Estimates for ideal, clean interfaces

Within surrogate r2SCAN+rVV10, the LaNi₂ (110) (Fd-3m)/HfO₂ (110) (Pca2₁) interface (remark: this method failed a lab check: work of separation) is found to have a work of separation (WoS) of 2.23 J/m^2.

Within surrogate r2SCAN+rVV10, the WSi₂ (101) (I4/mmm)/C (110) (Fd-3m) interface (remark: this method failed a lab check: work of separation) is found to have a work of separation (WoS) of 4 J/m^2.

the MoSi₂ (110) (I4/mmm)/B₆O (0001) (R-3m) interface was studied in surrogate r2SCAN+rVV10 (remark: this method failed a lab check: work of separation), where its work of separation (WoS) equals 3.32 J/m^2.

Tl (0001) in contact with SrVO₃ (110) (cubic perovskite type) was studied in surrogate r2SCAN+rVV10 (remark: this method has passed no lab check, and failed one on pairs that react), where its interfacial cleavage energy equals 0.53 J/m^2.

R-3m Pt2Te3(0001) on I4/mmm Pr2O2Te(101) was studied in surrogate r2SCAN+rVV10 (remark: this method failed a lab check: work of separation), where its work of separation (WoS) equals 0.48 J/m^2.

Within surrogate r2SCAN+rVV10, Fm-3m La(111) on Fd-3m PrMg2(111) is found to have a work of separation (WoS) of 1.78 J/m^2.

Au (001) in contact with SiO₂ (0001) (quartz structure) was studied in surrogate r2SCAN+rVV10 (remark: this method failed a lab check: a work of adhesion's change between two substrates), where its interfacial cleavage energy equals 0.35 J/m^2.

Within surrogate r2SCAN+rVV10, Ta (110) in contact with HfSiO₄ (100) (zircon type) (remark: this method failed a lab check: a work of adhesion's change between two substrates) is found to have an interfacial cleavage energy of 1.61 J/m^2.

Within surrogate r2SCAN+rVV10, the Cu₂SiS₃ (010) (Cc)/RbO (001) (Immm) interface is found to have a work of separation (WoS) of 0.34 J/m^2.

the CaTi₂O₄ (001) (Cmcm)/NiCl₂ (0001) (R-3m) interface was studied in surrogate r2SCAN+rVV10 (remark: this method failed a lab check: work of separation), where its work of separation (WoS) equals 0.81 J/m^2.

Within surrogate r2SCAN+rVV10, P-6m2 MoP(0001) on P-3m1 Ba5Nb4O15(0001) (remark: this method failed a lab check: work of separation) is found to have a work of separation (WoS) of 1.51 J/m^2.

Within surrogate r2SCAN+rVV10, the Zr₃Te (100) (I-4)/Ca₃WO₆ (001) (P2₁/c) interface (remark: this method failed a lab check: work of separation) is found to have a work of separation (WoS) of 2.34 J/m^2.

the Ru (10-11) (P6₃/mmc)/ZrIr₃ (111) (Pm-3m) interface was studied in surrogate r2SCAN+rVV10, where its work of separation (WoS) equals 5.7 J/m^2.

the PbSe (111) (Fm-3m)/SrCO₃ (101) (Pnma) interface was studied in surrogate r2SCAN+rVV10, where its work of separation (WoS) equals 0.27 J/m^2.

Within surrogate r2SCAN+rVV10, the TaC (100) (Fm-3m)/NbTe₄ (100) (P4/mcc) interface is found to have a work of separation (WoS) of 0.77 J/m^2.

Rh (001) in contact with TiSi₂ (001) (C49 structure) was studied in surrogate r2SCAN+rVV10 (remark: this method has passed no lab check, and failed one on pairs that react), where its interfacial cleavage energy equals 5.2 J/m^2.

Within surrogate r2SCAN+rVV10, P63/mmc Sm(0001) on Pnma Cr3C2(101) is found to have a work of separation (WoS) of 3.66 J/m^2.

Within surrogate r2SCAN+rVV10, the Ti₂GaN (0001) (P6₃/mmc)/Ta₂C (10-10) (P-3m1) interface is found to have a work of separation (WoS) of 7.57 J/m^2.

Within surrogate r2SCAN+rVV10, the Re (0001) (P6₃/mmc)/FeAs₂ (010) (Pnnm) interface (remark: this method failed a lab check: work of separation) is found to have a work of separation (WoS) of 2.63 J/m^2.

Within surrogate r2SCAN+rVV10, the Bi₂O₂Se (101) (I4/mmm)/Bi₂Te₃ (0001) (R-3m) interface is found to have a work of separation (WoS) of 0.32 J/m^2.

Hf (0001) in contact with PtCoO₂ (11−20) (delafossite type) was studied in surrogate r2SCAN+rVV10 (remark: this method has passed no lab check, and failed one on pairs that react), where its interfacial cleavage energy equals 4.8 J/m^2.

the WN (0001) (P-6m2)/YSi₂ (001) (I4₁/amd) interface was studied in surrogate r2SCAN+rVV10, where its work of separation (WoS) equals 4.34 J/m^2.

Within surrogate r2SCAN+rVV10, the MgWO₄ (010) (P2/c)/BiO₂ (11-1) (C2/c) interface is found to have a work of separation (WoS) of 0.54 J/m^2.

Within surrogate r2SCAN+rVV10, the CaTi₂O₄ (001) (Cmcm)/TaRu (110) (P4/mmm) interface is found to have a work of separation (WoS) of 2.68 J/m^2.